Surrogate-model predictions

Im-3m Fe (100) covered by Fm-3m HfN (100); ML-predicted r²SCAN+rVV10; work of separation per unit area 2.7 J m⁻²
Pnma Co2Si (001) covered by I4/mmm Hf3Te2 (001); ML-predicted r²SCAN+rVV10; work of separation per unit area 1.1 J m⁻²
Cmm2 V2MoO8 (010) covered by F-43m GaAs (110); ML-predicted r²SCAN+rVV10; work of separation per unit area 0.9 J m⁻²
Fd-3m LiGa (111) covered by I4/mcm Ta2Si (112); ML-predicted r²SCAN+rVV10; work of separation per unit area 2.2 J m⁻²
Fm-3m Al (111) covered by R-3m Ti5Al2C3 (0001); ML-predicted r²SCAN+rVV10; work of separation per unit area 3.5 J m⁻²
Pm-3m HfIr3(111) on Cmcm KCuO2(110); ML-predicted r²SCAN+rVV10 (remark: this method failed a lab check: work of separation); work of separation per unit area 1.7 J m⁻²
interface between Cr (110) and Mo-terminated SrMoO3 (001) (cubic perovskite structure); ML-predicted r²SCAN+rVV10 (remark: this method has passed no lab check, and failed one on pairs that react); interface separation energy 2.9 J m⁻²
P4/mbm Ta3B2 (100) covered by P42/mnm RuO2 (110); ML-predicted r²SCAN+rVV10; work of separation per unit area 5 J m⁻²